{"formula": "Sr2Pd6Ge", "sg": "P-3m1", "xc": "ML-DFT (r2SCAN)", "bulk elastic modulus [GPa]": 101}